TiN4H4O4·4H2O [P-1, triclinic] was studied in ML-r2SCAN+U+rVV10 (remark: without LO-TO splitting), where its ω_max(Γ) equals 3582 cm^-1.

Within ML-hybrid DFT (HSE06), Sn13O16(PO4)2 [I4122, tetragonal] is found to have a formation energy from the elements of -1.59 eV atom⁻¹.

CaZrO3 [Pnma, orthorhombic] was studied in ML-hybrid DFT (HSE06), where its predicted VBM–CBM gap equals 5.65 eV.

Within ML-DFT (r2SCAN), LaIr2GaPb [P4/nmm, tetragonal] is found to have a K0 of 128 GPa.

an amorphous SiO2/HfO2 stack with an oxide layer whose cations are 75% dysprosium and 25% tantalum was studied in ML-DFT (r2SCAN) (remark: a learned potential made the glass; this method failed a lab check; the HfO2 is largely crystalline), where its Vth shift equals -0.268 V.

MgSe0.375Te0.625/In0.9375Al0.0625As0.75Sb0.25 on GaSb(001) was studied in ML-HSE06 + SOC (remark: this method failed a lab check), where its valence band offset of MgSe0.375Te0.625 with respect to In0.9375Al0.0625As0.75Sb0.25 equals -1.10 eV.

Within ML-r2SCAN+rVV10, 2L-MoMnTeO6 (remark: this method failed a lab check) is found to have a separation work of 0.541 J/m2.

The (010) face of Cu5Sn6Sb11 [Cc, monoclinic] was studied in ML-DFT (r2SCAN), where its surface energy σ equals 0.54 J/m2.